# Neural-network predictions (not first-principles results)

## NASICON-type SrTi4(PO4)6
ML-r²SCAN+U, with HSE06's ε∞ results
ε(0): 15.3

## Ag (100) contact to ML ZrNCl
ML-r²SCAN+rVV10 with HSE06 band edges results
remark: this method failed a lab check
barrier height Φ_Bn: 0.11 eV

## LaSn3 deposited on GaSb (001)
ML-r²SCAN results
interface energy: 0.01 J/m²

## monolayer MoSe2 on VTe2
ML-r²SCAN+rVV10 results
work of adhesion W_adh for rigid separation: 0.30 J/m²

## amorphous Al64Y36 oxide
an ML model of a learned potential results
specific mass: 3.86 g/cm³

## GaAlAs2 in I-42d, tetragonal, Si atom occupying an Al lattice site
ML-r²SCAN with HSE06 band edges results
remark: further charges may be stable
acceptor ionization energy (0/−): 1.96 eV

## Ca5Fe4S11 in Pmn21
ML-r²SCAN+rVV10 results
shear modulus: 18.7 GPa

## FeIn2Te4 in I-42m, tetragonal
ML-r²SCAN results
remark: without LO-TO splitting
highest Γ-point phonon frequency: 195 cm⁻¹

## ScAsO3 in R3m, rhombohedral
ML-r²SCAN results
lattice contribution to the thermal conductivity at 300 K (directional average, single isotope per element, r2SCAN + BTE): 12.4 W/m·K

## In0.3125Al0.6875As0.0625P0.9375/GaAs heterojunction, strained to In0.5Al0.5As (001)
ML-HSE06 + spin-orbit coupling results
remark: this method failed a lab check
conduction-band edge of GaAs above that of In0.3125Al0.6875As0.0625P0.9375: -0.26 eV

## Rb2ReO2F4 in Cmc2_1, orthorhombic
ML-r²SCAN results
valence-band hole effective mass: 40 m₀

## samarium(III) oxyiodide in Cmc2_1, orthorhombic
ML-r²SCAN results
ε(0): 10.4